Estimates for ideal, clean interfaces

ML-estimated r2SCAN+rVV10 predicts that P63/mmc Ti3AlC2(0001) on Fd-3m LaPt2(111) has an ideal work of separation (W_sep) of 3.6 J/m².
ML-estimated r2SCAN+rVV10 gives YMg(100) on NiAl(110) an ideal work of separation (W_sep) of 2.6 J/m².
ML-estimated r2SCAN+rVV10 predicts that Na(110) in contact with TaN-terminated ε-Fe2N-type Ta₂N(101̄1) (remark: this method has passed no lab check, and failed one on pairs that react) has a separation work of 1.2 J/m².
ML-estimated r2SCAN+rVV10 predicts that Cs₂O(0001) on K₂PtCl₄(100) has an ideal work of separation (W_sep) of 0.3 J/m².
ML-estimated r2SCAN+rVV10 predicts that bcc W(110) on SnO₂(100) (remark: this method failed a lab check: work of separation) has an ideal work of separation (W_sep) of 3.3 J/m².
ML-estimated r2SCAN+rVV10 gives Pm-3m FeRh(111) on P-3m1 MgCl2(0001) (remark: this method failed a lab check: work of separation) an ideal work of separation (W_sep) of 0.5 J/m².
ML-estimated r2SCAN+rVV10 predicts that NbC(100) on SnTe(100) (remark: this method failed a lab check: work of separation) has an ideal work of separation (W_sep) of 1 J/m².
ML-estimated r2SCAN+rVV10 predicts that Pm-3m ZrRh3(110) on P42/mnm IrO2(100) has an ideal work of separation (W_sep) of 3.8 J/m².
ML-estimated r2SCAN+rVV10 gives Nb(110) on Si(111) (remark: this method failed a lab check: work of separation) an ideal work of separation (W_sep) of 3.7 J/m².
ML-estimated r2SCAN+rVV10 gives Nb₄AlC₃(0001) on CsN₃(100) (remark: this method failed a lab check: work of separation) an ideal work of separation (W_sep) of 1 J/m².
ML-estimated r2SCAN+rVV10 gives AlN(112̄0) on Cs₂PbCl₆(100) an ideal work of separation (W_sep) of 0.4 J/m².
ML-estimated r2SCAN+rVV10 gives F-43m SiC(110) on P-3m1 CaI2(0001) an ideal work of separation (W_sep) of 0.2 J/m².